Estimated by a model fitted to DFT

Compound  Functional  Remark  Ideal work of separation (W_sep) [J/m^2]
Fm-3m Ir2P(100) on Fm-3m CaO(100)  ML-predicted r2SCAN+rVV10  this method failed a lab check: work of separation  1.32
FePt (100) (P4/mmm) on a WSi2 (110) (I4/mmm) substrate  ML-predicted r2SCAN+rVV10  -  4.34
YPt3 (111) (Pm-3m) on a Nb5N6 (0001) (P63/mcm) substrate  ML-predicted r2SCAN+rVV10  -  2.71
Cu15Si4 (110) (I-43d) on an Ag (110) (Fm-3m) substrate  ML-predicted r2SCAN+rVV10  -  2.4
Zr3Al3C5 (0001) (P63/mmc) on a GeTe (110) (Fm-3m) substrate  ML-predicted r2SCAN+rVV10  this method failed a lab check: work of separation  1.62
Ibam Ti6Ge5(110) on F-43m GaP(110)  ML-predicted r2SCAN+rVV10  this method failed a lab check: work of separation  2.2
P4132 Nb3Al2C(110) on Pnma SrY2O4(001)  ML-predicted r2SCAN+rVV10  this method failed a lab check: work of separation  1.65
Cu3Sn (100) (Pmmn) on a V (100) (Im-3m) substrate  ML-predicted r2SCAN+rVV10  -  3.2
Mo2N (101) (I41/amd) on a MgSiN2 (100) (Pna21) substrate  ML-predicted r2SCAN+rVV10  this method failed a lab check: work of separation  2.82
SrIn2P2 (0001) (P63/mmc) on a MgCl2 (0001) (P-3m1) substrate  ML-predicted r2SCAN+rVV10  -  0.18
GeSb2Te4 (0001) (R-3m) on a GaSb (111)A (F-43m) substrate  ML-predicted r2SCAN+rVV10  -  0.44
Pm-3m ScAl3(111) on P63/mmc Na3P(10-10)  ML-predicted r2SCAN+rVV10  this method failed a lab check: work of separation  0.66
Hf (0001) (P63/mmc) on a CdS (0001)B (P63mc) substrate  ML-predicted r2SCAN+rVV10  this method failed a lab check: work of separation  3.25
Ca2Si (100) (Pnma) on a CdTe (100) (F-43m) substrate  ML-predicted r2SCAN+rVV10  -  1.12
PtSi (101) (Pnma) on a CaZn2As2 (0001) (P-3m1) substrate  ML-predicted r2SCAN+rVV10  this method failed a lab check: work of separation  1.43
TmIn3 (110) (Pm-3m) on a Ho (0001) (P63/mmc) substrate  ML-predicted r2SCAN+rVV10  -  2.61